Machine-learning estimates, not calculations

Calculations on interstitial Li as a nearest neighbour of Cu at an interstitial site in HfZrO4 (space group Pc) (an ordered alloy) with ML-HSE06 yield a complex binding energy with E_F at mid-gap of 0.04 eV. Calculations on the In_Ge-Mg_Ge pair in Ge-I with ML-predicted HSE06 yield a binding energy with pair and constituents neutral of 0.11 eV. With ML-estimated HSE06, we obtain for a nearest-neighbor pair of a Nb_Be substitution and fluorine in place of one oxygen atom in wurtzite BeO (space group P63mc) (remark: shallow levels aren't counted) a -1/-2 transition level relative to the CBM (downward) of 1.8 eV. Calculations on the nearest-neighbour configuration of Mg on the C sublattice and the B-on-Si substitution in 4H-SiC with ML-HSE06 yield a binding energy (positive if they attract) (B_Si(-1) + Mg_C(0) → B_Si–Mg_C(-1)) of 1.67 eV. Calculations on Nb substituting for Hf next to an extra, interstitial F atom in monoclinic HfO2 with ML-estimated HSE06 yield a complex binding energy, Nb_Hf(+1) + F_i(-1) → Nb_Hf–F_i(0) of 0.35 eV. Calculations on the S_O-Sb_Ge complex in α-quartz GeO2 (space group P3121) with ML-HSE06 yield a defect-pair binding energy for S_O(0) + Sb_Ge(+1) → S_O–Sb_Ge(+1) of 0.3 eV. With ML-HSE06, we obtain for a Li_i interstitial next to interstitial N in α-quartz SiO2 (remark: shallow levels aren't counted) a +2/+1 level relative to the VBM of 1.07 eV. With ML-HSE06, we obtain for an interstitial Be atom directly beside one H atom in an interstitial position in theta-Al2O3 (space group C2/m) an energy released by the reaction Be_i(+2) + H_i(+1) → Be_i–H_i(+3) of -0.93 eV. With ML-HSE06, we obtain for Ba on the Zn sublattice paired with the Mn_Ga substitutional defect at nearest-neighbour distance in InGaZnO4 (space group P2/m) (an ordered alloy) a binding energy (positive if they attract) (between neutral defects) of 0.09 eV. With ML-HSE06, we obtain for La substituting for B next to an extra, interstitial Fe atom in h-BN a binding energy (positive if they attract) (between neutral defects) of 1.32 eV. Calculations on Sn on Al's site next to interstitial Ni in wurtzite AlN with surrogate HSE06 (remark: shallow levels aren't counted) yield a +1/-1 level relative to the VBM of 4.29 eV. Calculations on La on Si's site next to interstitial O in zinc-blende SiGe (space group F-43m) (an ordered alloy) with estimated HSE06 (remark: shallow levels aren't counted) yield a transition level above valence band (0/-1) of 0.51 eV.